Estimates for ideal, clean interfaces

| Crystal | Method | Remark | Result |
|---|---|---|---|
| orthorhombic CsPbBr3(010) covered by cubic KZnF3(100) | ML-r2SCAN+rVV10 | - | work of separation (WoS) 0.82 J/m^2 |
| corundum-type Mg4Nb2O9(0001) covered by tetragonal BaTe3(100) | ML-r2SCAN+rVV10 | - | work of separation (WoS) 0.35 J/m^2 |
| tetragonal TiAl3(112) covered by hcp Os(0001) | ML-r2SCAN+rVV10 | - | work of separation (WoS) 4.44 J/m^2 |
| orthorhombic GeSe(001) covered by cubic YIr2(100) | ML-r2SCAN+rVV10 | this method failed a lab check: work of separation | work of separation (WoS) 2.36 J/m^2 |
| orthorhombic SrH2(100) covered by cubic RbBr(100) | ML-r2SCAN+rVV10 | - | work of separation (WoS) 0.24 J/m^2 |
| monoclinic Sr2B2O5(101) covered by rhombohedral Ga2O3(01-12) | ML-r2SCAN+rVV10 | - | work of separation (WoS) 1.12 J/m^2 |
| Pm-3m AuZn(100) on P-62m TaN(11-20) | ML-r2SCAN+rVV10 | - | work of separation (WoS) 2.03 J/m^2 |
| tetragonal CaMoO4(001) covered by hexagonal AlN(11-20) | ML-r2SCAN+rVV10 | - | work of separation (WoS) 2.16 J/m^2 |
| P4/mmm CuAu(001) on Pa-3 PdAs2(110) | ML-r2SCAN+rVV10 | - | work of separation (WoS) 2.48 J/m^2 |
| Pm-3n Mo3Ga(110) on P-62m TaN(11-20) | ML-r2SCAN+rVV10 | - | work of separation (WoS) 3.63 J/m^2 |
| cubic PdCu3(100) covered by Td-TaIrTe4(001) | ML-r2SCAN+rVV10 | - | work of separation (WoS) 1.25 J/m^2 |
| trigonal Pd3P2S8(0001) covered by cubic V3Sn(111) | ML-r2SCAN+rVV10 | this method failed a lab check: work of separation | work of separation (WoS) 3.11 J/m^2 |
| rhombohedral Y2C(10-14) covered by tetragonal ZrSiS(001) | ML-r2SCAN+rVV10 | - | work of separation (WoS) 1.74 J/m^2 |
| P63/mcm Zr5Si3(10-10) on R-3 CaSnO3(10-14) | ML-r2SCAN+rVV10 | this method failed a lab check: work of separation | work of separation (WoS) 3.27 J/m^2 |
| cubic Tl2PtCl6(100) covered by rhombohedral BaSiF6(10-10) | ML-r2SCAN+rVV10 | - | work of separation (WoS) 0.41 J/m^2 |
| Al(111)/B2O3(01−11) | ML-r2SCAN+rVV10 | this method failed a lab check: a work of adhesion's change between two substrates | interfacial cleavage energy 0.26 J/m^2 |